Crystal & Theory & Remark & Result \\
\hline
single-layer MoS₂–a-Nb₀.₈Zr₀.₂O₂.₄ interface & ML-r2SCAN with hybrid band edges & a learned potential made the glass; this method failed a lab check & barrier height for electrons going from MoS₂ to Nb₀.₈Zr₀.₂O₂.₄ 0.6 eV \\
amorphous In0.6Ta0.4O1.9 on GaAs & ML-r2SCAN with hybrid band edges & a learned potential made the glass; this method failed a lab check & barrier height for electrons going from GaAs to In₀.₆Ta₀.₄O₁.₉ 0.1 eV \\
amorphous Nd0.6Zr0.4O1.7 on AlGaAs2 & ML-r2SCAN with hybrid band edges & a learned potential made the glass; this method failed a lab check; 4f levels left out & barrier height for electrons going from AlGaAs₂ to Nd₀.₆Zr₀.₄O₁.₇ 1.2 eV \\
single-layer WSe₂–a-Zr₀.₆Y₀.₄O₁.₈ interface & ML-r2SCAN with hybrid band edges & a learned potential made the glass; this method failed a lab check & barrier height for electrons going from WSe₂ to Zr₀.₆Y₀.₄O₁.₈ 1.9 eV \\
GaN–a-Si₀.₆P₀.₄O₂.₂ interface & ML-r2SCAN with hybrid band edges & a learned potential made the glass; this method failed a lab check & barrier height for electrons going from GaN to Si₀.₆P₀.₄O₂.₂ 4.3 eV \\
4H-SiC–a-Ti₀.₈In₀.₂O₁.₉ interface & ML-r2SCAN with hybrid band edges & a learned potential made the glass; this method failed a lab check & barrier height for electrons going from 4H-SiC to Ti₀.₈In₀.₂O₁.₉ -0.4 eV \\
Ge–a-Nb₀.₇Ti₀.₃O₂.₃₅ interface & ML-r2SCAN with hybrid band edges & a learned potential made the glass; this method failed a lab check & barrier height for electrons going from Ge to Nb₀.₇Ti₀.₃O₂.₃₅ 1.1 eV \\
4H-SiC–a-Mg₂Tb₂O₅ interface & ML-r2SCAN with hybrid band edges & a learned potential made the glass; this method failed a lab check; 4f levels left out & barrier height for electrons going from 4H-SiC to Mg₂Tb₂O₅ -0.1 eV \\
single-layer MoS₂–a-Ba₀.₉Ti₀.₁O₁.₁ interface & ML-r2SCAN with hybrid band edges & a learned potential made the glass; this method failed a lab check & barrier height for electrons going from MoS₂ to Ba₀.₉Ti₀.₁O₁.₁ 2.9 eV \\
GaN–a-Sr₀.₈Hf₀.₂O₁.₂ interface & ML-r2SCAN with hybrid band edges & a learned potential made the glass; this method failed a lab check & barrier height for electrons going from GaN to Sr₀.₈Hf₀.₂O₁.₂ 1.4 eV \\
GaAs–a-Hf₀.₈Sc₀.₂O₁.₉ interface & ML-r2SCAN with hybrid band edges & a learned potential made the glass; this method failed a lab check & barrier height for electrons going from GaAs to Hf₀.₈Sc₀.₂O₁.₉ 2.1 eV \\
GaP–a-Si₀.₇Zr₀.₃O₂ interface & ML-r2SCAN with hybrid band edges & a learned potential made the glass; this method failed a lab check & barrier height for electrons going from GaP to Si₀.₇Zr₀.₃O₂ 2.5 eV \\